NaAlCrO5 (C2/c) by ML-r2SCAN → distance to the next valence band 0.179 eV
Na2Fe2Tc2Ge9 (P-3c1) by ML-r2SCAN → Young's modulus 116 GPa
La2O3(0001) (P-3m1) on a MgTa2O6(100) (P4_2/mnm) substrate by ML-r2SCAN+rVV10 → interface dipole -1.78 eV
Mn5W2Zr (I4/mmm) by ML-r2SCAN → lowest plasma frequency 2.61 eV
NdTaO4 (neodymium tantalate) (C2/c), T/K = 300 by ML-r2SCAN → median lifetime (heat carriers) 6.3 ps
Ca2Cu5Sc5 (Pmmm) by ML-r2SCAN → least unscreened plasma energy over polarisations 2.26 eV
MnSiOS (Pca2_1) by ML-r2SCAN+U and HSE06 → largest longitudinal d 8.5 pC/N
MgSnSbAs (R3m) by ML-r2SCAN+rVV10 → elastic constant (C44) 18.5 GPa
Sr2MnPtO6 (P-3m1) by ML-r2SCAN+U → Debye temperature of the mean phonon frequency 638 K
Ti3Mn6In6Co6Pd2 (P6_3/mmc) by ML-r2SCAN → interband ε2 (1.25 eV) 28.3
SrCaCuS3 (Cmcm) by ML-r2SCAN → spin polarisation at Fermi level -67 %
C13H19ClO3 (P-1) by ML-r2SCAN → birefringence 0.151